Estimates from a network trained on simulations for real and hypothetical materials (not simulated directly).

Calculations on Ta6Nb4P5Pd15 in No. 123 with ML-r2SCAN meta-GGA yield a ΔHf of -0.57 eV atom⁻¹.